Surrogate-model predictions

surrogate HSE06 hybrid DFT run on 4H-SiC (space group P63mc), Sn incorporated on the C sublattice paired with a F interstitial defect (remark: shallow levels aren't counted) finished: (3+/2+) defect level above the top of the valence band = 0.14 eV
ML-HSE06 hybrid DFT run on rhombohedral AlLaO3, N incorporated on the O sublattice paired with a C interstitial defect (remark: shallow levels aren't counted) finished: (7+/3+) defect level above the top of the valence band = 0.48 eV
ML-estimated HSE06 hybrid DFT run on monoclinic HfO2 (space group P21/c), Mo on Hf's site next to interstitial Cr (remark: shallow levels aren't counted) finished: (5+/4+) defect level above the top of the valence band = 1.61 eV
surrogate HSE06 hybrid DFT run on theta-Al2O3 (space group C2/m), vacancy on the Al sublattice paired with a vacancy on the Al sublattice (remark: shallow levels aren't counted) finished: (-/2-) defect level above the top of the valence band = 1.56 eV
ML-estimated HSE06 hybrid DFT run on β-Ga2O3 (space group C2/m), Cu incorporated on the Ga sublattice paired with S incorporated on the O sublattice (remark: shallow levels aren't counted) finished: (-/2-) defect level above the top of the valence band = 3.09 eV
ML-estimated HSE06 hybrid DFT run on Si, Bi on a lattice site paired with Pd on a lattice site (remark: shallow levels aren't counted) finished: (0/-) defect level above the top of the valence band = 0.88 eV
ML-predicted HSE06 hybrid DFT run on tetragonal ZrSiO4 (space group I41/amd), Hf incorporated on the Zr sublattice paired with a vanadium interstitial defect (remark: shallow levels aren't counted) finished: (+/0) defect level above the top of the valence band = 4.9 eV
estimated HSE06 hybrid DFT run on AlN, Sn incorporated on the Al sublattice paired with a Mn interstitial defect (remark: shallow levels aren't counted) finished: (0/-) defect level above the top of the valence band = 4.39 eV
estimated HSE06 hybrid DFT run on cubic Sc2O3, C incorporated on the O sublattice paired with Ca incorporated on the Sc sublattice (remark: shallow levels aren't counted) finished: (3+/2+) defect level above the top of the valence band = 3.03 eV